Rough figures, taken from calculations and perturbed at random

C, Pd interstitial carrying total charge 0, diamond-cubic; approximate r2SCAN; migration enthalpy (in all three dimensions) 3.84 eV
YF3 (space group Pnma), Ta in interstitial configuration in the +2 charge state, orthorhombic, unpaired electrons: 1; approximate r2SCAN; migration barrier (along [0 1 0]) 1.13 eV
m-ZrO2, substitutional Si on the Zr site with a single Si atom replacing Zr as its nearest neighbour; approximate HSE06; transition level above valence band (+1/0) 0.81 eV
m-HfO2, nearest-neighbor pair of niobium substituting for hafnium and aluminum in place of one hafnium atom; approximate HSE06; energy lowering upon pairing, Al_Hf(-1) + Nb_Hf(-1) → Al_Hf–Nb_Hf(-2) -0.02 eV
Hf0.5Zr0.5O2 in hafnia's polar orthorhombic form, with Hf and Zr in alternate (001) planes, substitutional N on the O site directly beside N at a site normally held by O; approximate HSE06 (remark: N_O–N_O(+4) may not be converged); transition level above valence band (+4/+3) 1.53 eV
wurtzite GaN, Si on Ga's site next to interstitial H; approximate HSE06; charge-conserving binding energy for Si_Ga(+1) + H_i(-1) → Si_Ga–H_i(0) 0.45 eV
2H-AlN, 1NN complex of substitutional Zr on the Al site with Sc on the Al sublattice; approximate HSE06; complex binding energy for total charge +1 -0.22 eV
rhombohedral LaAlO3, nearest-neighbor pair of a N atom occupying an O site and a Ca_La substitution; approximate HSE06 (remark: the host may rearrange around Ca_La–N_O(+1)); transition level for +1/-1 relative to the VBM 2.17 eV
zinc-blende SiGe (space group F-43m), P substituting for Ge immediately neighbouring the C-on-Si substitution, an ordered alloy; approximate HSE06 (remark: C_Si–P_Ge(0) can rearrange into a lower defect; C_Si–P_Ge(-1) can rearrange into a lower defect); energy of the 0/-1 transition above the valence band top 1.23 eV
GeO2 (space group P3121), Ta in interstitial configuration [+2], α-quartz, unpaired electrons: 1; approximate r2SCAN (remark: In r2SCAN a form with the displaced host atom further from the guest, or the host further rearranged, lies up to 0.3 eV below the lowest compact form); migration barrier (along [0 0 1]) 1.23 eV
α-Al2O3, Zr occupying one Al site adjacent to the C_O substitutional defect; approximate HSE06; energy of the 0/-1 transition above the valence band top 4.43 eV
wurtzite ZnO, nearest-neighbor pair of Al on the Zn site and Ag at a Zn site; approximate HSE06; energy gain upon Ag_Zn(0) + Al_Zn(+1) → Ag_Zn–Al_Zn(+1) -0.06 eV
α-quartz SiO2, As on the Si sublattice with the Mg_Si substitutional defect as its nearest neighbour; approximate HSE06 (remark: the host may rearrange around As_Si–Mg_Si(+2); the host may rearrange around Mg_Si(+1); a lower state of Mg_Si(+1) may be missing); binding energy with the Fermi level at the valence band's top 0.41 eV
crystalline InGaZnO4, with Ga and Zn ordered in rows, substitutional Al on the Ga site immediately neighbouring an extra O atom between lattice sites; approximate HSE06; location of ε(0/-2) above the valence band edge 3 eV
4H-CSi, pair made of a vanadium-on-Si substitution and an Al-on-Si substitution; approximate HSE06 hybrid DFT; binding energy (positive if they attract) (between neutral defects) 1.12 eV
wurtzite BeO, H interstitial with charge -1; approximate r2SCAN; migration barrier (within the (0 0 1) plane) 1.06 eV
beta-Ga2O3 (space group C2/m), nearest-neighbour pair of the C-on-O substitution and F occupying one O site; approximate HSE06 (remark: the host may rearrange around C_O–F_O(+3); the host may rearrange around C_O(+2)); binding energy (positive if they attract) (C_O(+2) + F_O(+1) → C_O–F_O(+3)) -0.38 eV
GaP, interstitial N atoms, q = 0, zinc-blende, unpaired electrons: 1; approximate r2SCAN; migration energy (in all three dimensions) 1.17 eV
diamond-cubic Ge, Sn on the Ge sublattice adjacent to a single P atom replacing Ge; approximate HSE06; neutral binding energy 0.26 eV
cubic BN, nearest-neighbor pair of a H_i interstitial and substitutional Mg on the B sublattice; approximate HSE06; binding energy (positive if they attract) (Mg_B(0) + H_i(+1) → Mg_B–H_i(+1)) 0.99 eV
A-La2O3, Al_La-Ge_La complex; approximate HSE06; Fermi-level-dependent binding energy at the conduction band's bottom 0.01 eV
ZnSe, Cl(Se) diffusing via V(Se) in the +1 charge state, zinc-blende; approximate HSE06; activation energy for migration (in all three dimensions) 2.01 eV
cubic Y2O3 (space group Ia-3), nearest-neighbor pair of an O vacancy and a Ge atom occupying an Y site; approximate HSE06; energy lowering upon pairing, Ge_Y(-1) + v_O(0) → Ge_Y–v_O(-1) 1.19 eV
bixbyite Sc2O3, single Sc vacancy directly beside an interstitial H atom; approximate HSE06; location of ε(0/-2) above the valence band edge 1.33 eV